Estimates from a network trained on simulations:

formula & method & remark & result \\
\hline
BiScO$_3$/Ba$_{0.5}$Pb$_{0.5}$SnO$_3$, strained to PbHf$_{0.75}$Sn$_{0.25}$O$_3$ (001) & an ML model of a dielectric-dependent hybrid + spin-orbit coupling & this method failed a lab check & conduction band lineup (Ba$_{0.5}$Pb$_{0.5}$SnO$_3$ measured from BiScO$_3$) -1.11 eV \\
PbTiO$_3$/PbTi$_{0.75}$Ge$_{0.25}$O$_3$, strained to LaScO$_3$ (001) & an ML model of a dielectric-dependent hybrid + spin-orbit coupling & this method failed a lab check & conduction band lineup (PbTi$_{0.75}$Ge$_{0.25}$O$_3$ measured from PbTiO$_3$) 0.03 eV \\
NaTa$_{0.25}$Sb$_{0.75}$O$_3$/BaZrO$_3$, strained to NdScO$_3$ (001) & an ML model of a dielectric-dependent hybrid + spin-orbit coupling & this method failed a lab check & conduction band lineup (BaZrO$_3$ measured from NaTa$_{0.25}$Sb$_{0.75}$O$_3$) 1.81 eV \\
β-Al$_{1.25}$In$_{0.25}$Ga$_{0.5}$O$_3$/β-Al$_{1.25}$In$_{0.5}$Ga$_{0.25}$O$_3$, strained to β-Ga$_2$O$_3$ (010) & an ML model of a dielectric-dependent hybrid + spin-orbit coupling & this method failed a lab check & conduction band lineup (β-Al$_{1.25}$In$_{0.5}$Ga$_{0.25}$O$_3$ measured from β-Al$_{1.25}$In$_{0.25}$Ga$_{0.5}$O$_3$) -0.35 eV \\
KTaO$_3$/NaSbO$_3$, strained to NaTaO$_3$ (001) & an ML model of a dielectric-dependent hybrid + spin-orbit coupling & this method failed a lab check & conduction band lineup (NaSbO$_3$ measured from KTaO$_3$) -0.94 eV \\
Sr0.5Ca0.5SnO3/SrZrO3 on CaZrO3(001) & an ML model of a dielectric-dependent hybrid + spin-orbit coupling & this method failed a lab check & conduction band lineup (SrZrO$_3$ measured from Sr$_{0.5}$Ca$_{0.5}$SnO$_3$) 1.56 eV \\
CaSnO3/Ba0.5Pb0.5HfO3 on SrTiO3(001) & an ML model of a dielectric-dependent hybrid + spin-orbit coupling & this method failed a lab check & conduction band lineup (Ba$_{0.5}$Pb$_{0.5}$HfO$_3$ measured from CaSnO$_3$) 0.00 eV \\
β-Al$_{0.5}$In$_{0.5}$GaO$_3$/β-Al$_{1.25}$In$_{0.5}$Ga$_{0.25}$O$_3$, strained to β-Ga$_2$O$_3$ (010) & an ML model of a dielectric-dependent hybrid + spin-orbit coupling & this method failed a lab check & conduction band lineup (β-Al$_{1.25}$In$_{0.5}$Ga$_{0.25}$O$_3$ measured from β-Al$_{0.5}$In$_{0.5}$GaO$_3$) 0.53 eV \\
La$_{0.5}$Bi$_{0.5}$LuO$_3$/NaNbO$_3$, strained to CaZrO$_3$ (001) & an ML model of a dielectric-dependent hybrid + spin-orbit coupling & this method failed a lab check & conduction band lineup (NaNbO$_3$ measured from La$_{0.5}$Bi$_{0.5}$LuO$_3$) -1.53 eV \\
Na$_{0.5}$Ag$_{0.5}$Ta$_{0.5}$Nb$_{0.5}$O$_3$/LaAlO$_3$, strained to NdGaO$_3$ (001) & an ML model of a dielectric-dependent hybrid + spin-orbit coupling & this method failed a lab check & conduction band lineup (LaAlO$_3$ measured from Na$_{0.5}$Ag$_{0.5}$Ta$_{0.5}$Nb$_{0.5}$O$_3$) 1.98 eV \\
PbZr$_{0.25}$Ti$_{0.75}$O$_3$/NaNbO$_3$, strained to Sr$_{0.5}$Pb$_{0.5}$Zr$_{0.25}$Sn$_{0.75}$O$_3$ (001) & an ML model of a dielectric-dependent hybrid + spin-orbit coupling & this method failed a lab check & conduction band lineup (NaNbO$_3$ measured from PbZr$_{0.25}$Ti$_{0.75}$O$_3$) -0.21 eV \\
β-Ga$_2$O$_3$/β-(In$_{0.25}$Ga$_{0.75}$)$_2$O$_3$, strained to β-In$_{0.25}$Ga$_{1.75}$O$_3$ (010) & an ML model of a dielectric-dependent hybrid + spin-orbit coupling & this method failed a lab check & conduction band lineup (β-In$_{0.5}$Ga$_{1.5}$O$_3$ measured from β-Ga$_2$O$_3$) -0.40 eV \\